Estimates, from a fitted model

For each compound: ML-estimated room-temperature thermal conductivity [W/(m K)]; ML-estimated energy of formation [eV/atom]; ML-estimated atomic volume [Å³]; ML-estimated polycrystalline bulk modulus [GPa]
CuCr₀.₃₉Sn₁.₆₁S₄ | 1.13 -0.54 20 64
Na2TiMoO6 | 2.38 -2.48 11.8 100
RbZr4H4BrN2O3 [P21/c] | 2.52 -1.94 14.7 56
CrSiSe₃ | 1.96 -0.63 22 42
Ba₃GaSb₃ | 0.86 -1.03 38 31
Ta₄SnSe₄ | 2.19 -0.66 22 66
Sc₂Pb₂O₅ | 2.57 -2.62 14.6 90
InI₂.₇₅Cl₀.₂₅ | 0.53 -0.64 39 14
Ca₂.₉₅₈Fe₀.₀₄₂Al₂Ge₃O₁₂H₀.₂₈ | 4.70 -2.84 11.1 150
CsNiW2O8 | 2.07 -2.10 16.1 51
CeRu₄Br₁₂ | 1.01 -0.84 27 25
GaHS2 | 5.9 -0.68 18.8 32
Rb₁₈CaSi₆O₂₂ | 0.93 -2.48 19.2 40
Lu₄Pb₃O₁₂ | 1.88 -2.50 13.0 170
Zr₀.₈₈Ti₀.₁₂CoSb | 11.5 -0.77 18.4 130
PbZr₀.₈₈Ti₀.₁₂O₃ [#161] | 1.42 -2.68 14.1 110